Q: What does ML-r2SCAN meta-GGA give for CuSrBaGe2Si (No. 69)?
A: The reflectance at the dip is 39 %.

Q: What does ML-r2SCAN meta-GGA give for Y6Ge3N2 (No. 139)?
A: The reflectance at the dip is 35 %.

Task: estimate the ML-r2SCAN meta-GGA result for Zr4ScC3N2 (No. 166).
Answer: reflectance at the dip 31 %

Q: What does ML-r2SCAN meta-GGA give for Cu7Zn4Mg (No. 139)?
A: The reflectance at the dip is 45 %.

Task: estimate the ML-r2SCAN meta-GGA result for V4InC2Se (P-6m2).
Answer: reflectance at the dip 44 %

Task: estimate the ML-r2SCAN+rVV10 result for Yb2Cs2SbP (No. 99).
Answer: reflectance at the dip 19 %

Q: What does ML-r2SCAN meta-GGA give for Ga2Ir2Ba (No. 129)?
A: The reflectance at the dip is 52 %.

Q: What does ML-r2SCAN meta-GGA give for FeMnCeB6 (No. 47)?
A: The reflectance at the dip is 45 %.

Task: estimate the ML-r2SCAN meta-GGA result for CaGe (No. 63).
Answer: reflectance at the dip 37 %

Q: What does ML-r2SCAN meta-GGA give for In5Ag4Pd20Pt6 (R32)?
A: The reflectance at the dip is 55 %.

Task: estimate the ML-r2SCAN meta-GGA result for Zn23Sc6Sb (No. 225).
Answer: reflectance at the dip 53 %

Q: What does ML-r2SCAN meta-GGA give for Ag3Cu2PSe2O4 (No. 38)?
A: The reflectance at the dip is 19 %.

Q: What does ML-r2SCAN meta-GGA give for OsCuNbZr (No. 123)?
A: The reflectance at the dip is 49 %.

Q: What does ML-r2SCAN meta-GGA give for ZrNi4Zn (F-43m)?
A: The reflectance at the dip is 46 %.

Task: estimate the ML-r2SCAN meta-GGA result for W3Rh2FeIn9Ba (No. 38).
Answer: reflectance at the dip 50 %

Task: estimate the ML-r2SCAN meta-GGA result for AuRuPdTa (No. 119).
Answer: reflectance at the dip 52 %